Calculated results with some random noise added

We ran approximate DFT-HSE06 on S on O's site next to Si on Hf's site in monoclinic HfO2 in P21/c (remark: the host may rearrange around S_O–Si_Hf(+8); S_O–Si_Hf(+8) may not be converged; S_O(+8) may not be converged; a level of S_O–Si_Hf may be missing) and found that its E<sub>bind</sub> (S<sub>O</sub><sup>8+</sup> + Si<sub>Hf</sub><sup>0</sup> ⇌ (S<sub>O</sub>–Si<sub>Hf</sub>)<sup>8+</sup>, isolated defects minus complex) is 3.39 eV.

When a vacancy of P next to interstitial H in zinc-blende GaP in F-43m is calculated with approximate DFT-HSE06 (remark: v_P–H_i can rearrange into a lower defect; v_P can rearrange into a lower defect), the E<sub>bind</sub> (Vac<sub>P</sub><sup>+</sup> + H<sub>i</sub><sup>+</sup> ⇌ (Vac<sub>P</sub>–H<sub>i</sub>)<sup>2+</sup>, isolated defects minus complex) is 1.53 eV.

When a complex of an In dopant on a Ga site and a S dopant on an As site in gallium(III) arsenide is calculated with approximate DFT-HSE06, the E<sub>bind</sub> (In<sub>Ga</sub><sup>0</sup> + S<sub>As</sub><sup>+</sup> ⇌ (In<sub>Ga</sub>–S<sub>As</sub>)<sup>+</sup>, isolated defects minus complex) is 0.4 eV.

We ran approximate DFT-HSE06 on a complex of a P dopant on a C site and an interstitial F atom in 4H-carborundum and found that its E<sub>bind</sub> (neutral pair from neutral constituents, isolated defects minus complex) is 4.29 eV.